Surrogate-model predictions

m-ZrO2, Nb_Zr-Cu_i pair by ML-predicted HSE06 -> binding energy with the Fermi level at the conduction band's bottom 0.15 eV
2H-MoS2 in P63/mmc, F_S-Mg_Mo complex by ML-predicted HSE06 -> complex binding energy for total charge 0 1.84 eV